## europium disilicide/Ga2AsP(001)
ML-r2SCAN with HSE06 band edges results
remark: this method failed a lab check
Schottky barrier height for electrons: 0.96 eV

## TaV2 on Ge(001)
ML-r2SCAN with HSE06 band edges results
remark: this method failed a lab check
Schottky barrier height for electrons: 0.55 eV

## YSn3/beryllium telluride (001)
ML-r2SCAN with HSE06 band edges results
remark: this method failed a lab check
Schottky barrier height for electrons: 1.47 eV

## ErGa3 on AlN(10-10)
ML-r2SCAN with HSE06 band edges results
remark: this method failed a lab check; 4f levels left out
Schottky barrier height for electrons: 2.35 eV

## Pd3P/silicon(001)
ML-r2SCAN with HSE06 band edges results
remark: this method failed a lab check
Schottky barrier height for electrons: 0.57 eV

## zirconium/germanium(111)
ML-r2SCAN with HSE06 band edges results
remark: this method failed a lab check
Schottky barrier height for electrons: 0.48 eV

## NbPtSi/SiGe(110)
ML-r2SCAN with HSE06 band edges results
remark: this method failed a lab check
Schottky barrier height for electrons: 0.74 eV

## BePd/zinc oxide (000-1)
ML-r2SCAN with HSE06 band edges results
remark: this method failed a lab check
Schottky barrier height for electrons: 0.31 eV

## V3Ge/silicon(111), with interfacial Al
ML-r2SCAN with HSE06 band edges results
remark: this method failed a lab check
Schottky barrier height for electrons: 0.42 eV

## Sc2Pt/gallium nitride (10-10)
ML-r2SCAN with HSE06 band edges results
remark: this method failed a lab check
Schottky barrier height for electrons: 0.81 eV

## α-FeSi2/3C-SiC(001)
ML-r2SCAN with HSE06 band edges results
remark: this method failed a lab check
Schottky barrier height for electrons: 0.41 eV

## Pd5In3 on ZnSe(001)
ML-r2SCAN with HSE06 band edges results
remark: this method failed a lab check
Schottky barrier height for electrons: 1.15 eV

## Pd2Ga/AlGaAs2(001)
ML-r2SCAN with HSE06 band edges results
remark: this method failed a lab check
Schottky barrier height for electrons: 1.03 eV

## V3Rh on 4H-SiC(0001)
ML-r2SCAN with HSE06 band edges results
remark: this method failed a lab check
Schottky barrier height for electrons: 1.09 eV

## Ta2AlC/InGaP2(001)
ML-r2SCAN with HSE06 band edges results
remark: this method failed a lab check
Schottky barrier height for electrons: 0.60 eV

## Nb6C5/3C-SiC(001)
ML-r2SCAN with HSE06 band edges results
remark: this method failed a lab check
Schottky barrier height for electrons: 0.32 eV